{"formula": "Ga3PdSr4", "sg": "Pmm2", "xc": "ML-DFT-r2SCAN", "bulk modulus [GPa]": 32.7}
{"formula": "CaO", "sg": "P2/m", "case": "(100) surface, from the bulk band edges", "xc": "ML-r2SCAN+U", "ionisation energy [eV]": 4.33}
{"formula": "CaO5Ti2", "sg": "Cmcm", "case": "point defect v(Ti)", "xc": "ML-DFT-HSE06", "remark": "further charges may be stable", "(+1/0) donor level above the valence band [eV]": 1.22}
{"formula": "Gd2I2Si", "sg": "P-3m1", "case": "(0001) face", "xc": "ML-DFT-r2SCAN", "surface formation energy [J/m^2]": 0.03}
{"formula": "O4PSi", "sg": "Cm", "xc": "ML-r2SCAN+U", "ΔH_f [eV atom⁻¹]": -2.60}
{"formula": "KGa3(112) [I-4m2]/TlInTe2(211) [I4/mcm], lattice match 4", "xc": "ML-r2SCAN+rVV10", "remark": "this method failed a lab check", "work of separation (WoS) [J/m^2]": 0.78}
{"formula": "Al(111) [Fm-3m]/FeGa3(001) [P42/mnm], lattice match 3", "xc": "ML-r2SCAN+rVV10", "remark": "this method failed a lab check", "work of separation (WoS) [J/m^2]": 2.14}
{"formula": "Nb2Se6V", "sg": "C2/m", "case": "(010) face", "xc": "ML-r2SCAN+rVV10", "work function φ [eV]": 5.41}
{"formula": "glassy Ge12Se35S53", "xc": "ML-r2SCAN with HSE06's shift", "remark": "a learned potential made the glass; this method failed a lab check", "predicted Tauc band gap [eV]": 2.00}
{"formula": "AsGd2O5", "sg": "P-1", "case": "(100) face", "xc": "ML-DFT-r2SCAN", "ionisation energy [eV]": 5.94}
{"formula": "Er2Fe3Al", "sg": "R-3m", "xc": "ML-DFT-r2SCAN", "remark": "4f levels left out", "predicted E_gap [eV]": 0.00}
{"formula": "GaNi5TlZn", "sg": "Cm", "xc": "ML-BEEF-vdW", "ΔH_f [eV atom⁻¹]": -0.08}
{"formula": "glassy Cl60Si40 (2.208 g/cm3)", "xc": "ML-r2SCAN+rVV10", "remark": "a learned potential made the glass", "tensile modulus [GPa]": 31.9}
{"formula": "Ag3Ca3Si2Zn", "sg": "P-1", "xc": "ML-DFT-r2SCAN", "shear modulus G [GPa]": 31.6}
{"formula": "chalcopyrite BeGeP2", "case": "point defect Ge(P)", "xc": "ML-DFT-HSE06", "remark": "further charges may be stable", "acceptor ionization energy (0/-1) [eV]": 0.63}
{"formula": "Ba3Bi4Ga8O23Pd", "sg": "P63mc", "xc": "ML-DFT-r2SCAN", "optical dielectric constant": 4.44}